This document contains no calculations or measurements, only machine-learned estimates of what each named method would give. Some random noise has been added.

When the H interstitial held at a vacancy whose nearest neighbours include one In in germanium is treated with ML-estimated HSE06, the trapping energy (energy released when the neutral cluster binds one more neutral interstitial) is 1.84 eV.
In the case of the N_i defect at the plane of contact between Nb₃Ge and Si(111) (remark: an idealized interface), the solute segregation energy (energy with the dopant at its preferred interface site less that with it in the semiconductor) from ML-estimated r2SCAN is -3.2 eV.
Result for C replacing Si adjacent to Cu in an interstitial position in zincblende SiGe (an ordered alloy), ML-estimated HSE06 level, binding energy of the complex (positive = bound) for neutral defects: 0.3 eV.
ML-estimated HSE06 | a vacancy of Sc next to Cl on O's site in cubic Sc2O3 (Ia-3) | E_b for neutral pair from neutral constituents (positive = bound) | 5.92 eV
Within the ML-estimated r2SCAN approximation, the work of separation (relaxed separated slabs minus the joined interface, per unit area, with the impurity on its preferred side) for an interface holding an amount of B equivalent to 1.17 ML between K(110) and TaN-terminated TaN(101̄1) (tungsten carbide type) (remark: not checked against measurements) takes the value 1.25 J/m^2.
With ML-estimated HSE06, the binding energy (positive if they attract) (between neutral defects) for a Nb_i-C_Hf pair in hafnium oxide (HfO2) (Pca21) is 4.2 eV.
ML-estimated r2SCAN minimum segregation energy (interface minus semiconductor interior, at the most favourable site) for the N_Ge substitutional defect at the Ir₂Si/Ge(111) interface (remark: an idealized interface): about -1.9 eV.
In the case of Sn(100) on β-YF3-type YF₃(010) with an amount of H equivalent to 1.25 ML trapped beneath the film (remark: this method failed a lab check: a work of adhesion's change between two substrates), the work of separation (relaxed separated slabs minus the joined interface, per unit area, with the impurity on its preferred side) from ML-estimated r2SCAN+rVV10 is 0.4 J/m^2.
Q: What is the ML-estimated HSE06 pairing energy (positive = bound) for neutral defects for a defect pair of substitutional Sr on the Ge site and substitutional Ga on the Si site in zinc blende Si$_{0.5}$Ge$_{0.5}$ (an ordered alloy)? A: 0.7 eV.
For reference, the ML-estimated r2SCAN interface segregation energy for Bi substituting for Si at the Er (hcp)/Si(110) interface (remark: an idealized interface) is -2.5 eV.
For the B_Si substitutional defect where a-HfSiO₄ meets Si(001) (remark: an idealized interface; a learned potential made the glass), the ML-estimated r2SCAN interfacial segregation energy is -0.5 eV.
